Machine-learning estimates, not calculations

formula & functional & remark & work of separation W$_{sep}$ [J/m²] \\
\hline
LiBr (100) with a NaYS$_2$ (10-14) overlayer & ML-r²SCAN+rVV10 & - & 0.7 \\
interface between Ce (001) and BeO (11−20) & ML-r²SCAN+rVV10 & this method failed a lab check: a work of adhesion's change between two substrates & 1.3 \\
Fm-3m Co2FeAl(100) on Fm-3m Pt(111) & ML-r²SCAN+rVV10 & - & 4.9 \\
Rb$_2$TeCl$_6$ (100) with a ZrGe (010) overlayer & ML-r²SCAN+rVV10 & this method failed a lab check: work of separation & 0.8 \\
Pm-3m BaSnO3(100) on P63/mmc YCuO2(11-20) & ML-r²SCAN+rVV10 & - & 1.7 \\
MnGa (001) with a NiGe (001) overlayer & ML-r²SCAN+rVV10 & - & 3.2 \\
Si$_3$Ge (110) [diamond structure (100)] with a Cu$_2$CdGeSe$_4$ (001) overlayer & ML-r²SCAN+rVV10 & - & 1.6 \\
V$_3$S (100) with a PrPt$_2$ (110) overlayer & ML-r²SCAN+rVV10 & - & 3.4 \\
AlAs (111)A with a NiGe (101) overlayer & ML-r²SCAN+rVV10 & this method failed a lab check: work of separation & 1.6 \\
Ca$_4$As$_2$O (001) with a TaC (100) overlayer & ML-r²SCAN+rVV10 & this method failed a lab check: work of separation & 0.9 \\
Sc$_3$InN (100) with a MnIr (101) overlayer & ML-r²SCAN+rVV10 & - & 3.2 \\
P63/mmc Hf2S(0001) on Pm-3m Cu3Au(111) & ML-r²SCAN+rVV10 & - & 3.8 \\
Sr$_2$Nb$_5$O$_9$ (001) with a TaB (010) overlayer & ML-r²SCAN+rVV10 & - & 2.5 \\
Sn$_2$S$_3$ (001) with a GaSb (110) overlayer & ML-r²SCAN+rVV10 & - & 0.2 \\
YPO$_4$ (110) with an Ag$_3$Sn (021) overlayer & ML-r²SCAN+rVV10 & this method failed a lab check: work of separation & 0.5 \\
NiAs (10-11) with a Ru (10-10) overlayer & ML-r²SCAN+rVV10 & - & 3.8 \\
NaF (100) with an IrGe$_4$ (10-11) overlayer & ML-r²SCAN+rVV10 & this method failed a lab check: work of separation & 0.3 \\
Ru (10-10) with a Cu (100) overlayer & ML-r²SCAN+rVV10 & - & 4 \\
SrCuAs (10-10) with an InP (100) overlayer & ML-r²SCAN+rVV10 & - & 1.4 \\
ScPdSb (110) with a TiIr$_3$ (100) overlayer & ML-r²SCAN+rVV10 & this method failed a lab check: work of separation & 3.4 \\
Ti$_6$Ge$_5$ (010) with a NiSi (001) overlayer & ML-r²SCAN+rVV10 & - & 3.1 \\
SrBi$_2$O$_4$ (100) with a MoSi$_2$ (001) overlayer & ML-r²SCAN+rVV10 & this method failed a lab check: work of separation & 0.4 \\
Pnma Ni2Si(101) on I-42m Cu2CdSnTe4(001) & ML-r²SCAN+rVV10 & this method failed a lab check: work of separation & 1.5 \\
Zr$_2$Si (101) with a MgCu$_2$ (111) overlayer & ML-r²SCAN+rVV10 & - & 3.2 \\